# Neural-network predictions for real and hypothetical materials

When the GaN–a-Ba0.9Sc0.1O1.05 interface is calculated with ML-r²SCAN with hybrid band edges (remark: a learned potential made the glass; this method failed a lab check), the electron tunneling barrier is 0.85 eV.
When the 4H-SiC–a-Nd0.6B0.4O1.5 interface is calculated with ML-r²SCAN with hybrid band edges (remark: a learned potential made the glass; this method failed a lab check; 4f levels left out), the electron tunneling barrier is 0.91 eV.
When amorphous Tm0.8B0.2O1.5 on GaN is calculated with ML-r²SCAN with hybrid band edges (remark: a learned potential made the glass; this method failed a lab check; 4f levels left out), the electron tunneling barrier is 1.91 eV.
We ran ML-r²SCAN with hybrid band edges on the GaN–a-Zr0.6Lu0.4O1.54N0.17 interface (remark: a learned potential made the glass; this method failed a lab check) and found that its electron tunneling barrier is 1.25 eV.
We ran ML-r²SCAN with hybrid band edges on the monolayer MoTe2–a-Ti0.6Ho0.4O1.8 interface (remark: a learned potential made the glass; this method failed a lab check; 4f levels left out) and found that its electron tunneling barrier is 1.00 eV.
When the AlGaAs2–a-Hf0.7Si0.3O2 interface is calculated with ML-r²SCAN with hybrid band edges (remark: a learned potential made the glass; this method failed a lab check), the electron tunneling barrier is 1.66 eV.
When the InGaAs2–a-Sm2O3 interface is calculated with ML-r²SCAN with hybrid band edges (remark: a learned potential made the glass; this method failed a lab check; 4f levels left out), the electron tunneling barrier is 2.33 eV.
When the monolayer WS2–a-TiO1.71N0.19 interface is calculated with ML-r²SCAN with hybrid band edges (remark: a learned potential made the glass; this method failed a lab check), the electron tunneling barrier is -0.07 eV.
When the Ge–a-Ta0.6Zr0.4O2.3 interface is calculated with ML-r²SCAN with hybrid band edges (remark: a learned potential made the glass; this method failed a lab check), the electron tunneling barrier is 1.82 eV.
We ran ML-r²SCAN with hybrid band edges on amorphous Al0.6Hf0.4O1.3 on GaN (remark: a learned potential made the glass; this method failed a lab check) and found that its electron tunneling barrier is 2.16 eV.
When the GaN–a-Ti0.7Hf0.3O1.71N0.19 interface is calculated with ML-r²SCAN with hybrid band edges (remark: a learned potential made the glass; this method failed a lab check), the electron tunneling barrier is 0.59 eV.
We ran ML-r²SCAN with hybrid band edges on the Ge–a-CaTiO3 interface (remark: a learned potential made the glass; this method failed a lab check) and found that its electron tunneling barrier is 2.13 eV.